Estimated by a model fitted to DFT

A complex of N replacing an O atom and substitutional Sb on the Hf sublattice in HfZrO4 (Pc) (an ordered alloy) was studied in ML-HSE06, where its E_B (neutral) equals 3.1 eV. Na on In's site next to Si on In's site in crystalline InGaZnO4, with Ga and Zn ordered in rows was studied in ML-estimated HSE06 (remark: shallow levels aren't counted), where its transition level above valence band (0/-1) equals 0.82 eV. Within ML-HSE06, a nearest-neighbor pair of a Cr atom at an interstitial site and a S atom occupying an O site in monoclinic HfO2 (remark: shallow levels aren't counted) is found to have a location of ε(-1/-2) above the valence band edge of 5.41 eV. Ge_B bound to a nearest-neighbour B vacancy [+2] in BAs (F-43m) (zinc-blende) was studied in ML-r2SCAN, where its migration barrier equals 4.13 eV. Indium hopping via vacancies in Mo (Im-3m) (bcc, on Mo's site, paired with a vacancy of Mo) was studied in ML-predicted r2SCAN, where its migration barrier equals 1.69 eV. A Sr_Zr substitution next to interstitial Cl in monoclinic ZrO2 was studied in ML-predicted HSE06 (remark: shallow levels aren't counted), where its energy of the +2/+1 transition below the conduction band bottom equals 4.84 eV. Within surrogate r2SCAN, the +1 state of Ge atom at an interstitial site in bulk hexagonal BN is found to have a migration barrier of 0.3 eV. Within ML-HSE06, a vacancy on the Al sublattice paired with a single Al atom replacing As at nearest-neighbour distance in zinc-blende AlAs is found to have a neutral-state association energy of 2.36 eV. The -2 state of Mn_Ge–V_Ge pair in germanium was studied in ML-predicted r2SCAN, where its migration energy equals 0.95 eV. An As_Si substitution paired with S at a Si site in SiGe, ordered as zinc blende (the real alloy is random) was studied in ML-HSE06, where its binding energy in the neutral charge state equals 0.31 eV. Within surrogate HSE06, the nearest-neighbour pair of a single Ti atom replacing Si and the Te_N substitutional defect in β-Si3N4 (P63/m) (remark: shallow levels aren't counted) is found to have a ε(+1/0) referenced to the valence band edge of 2.75 eV. The Na_Al-Si_Al pair in rhombohedral LaAlO3 (R-3c) was studied in surrogate HSE06 (remark: shallow levels aren't counted), where its distance of the 0/-1 level below the conduction band equals 4.47 eV.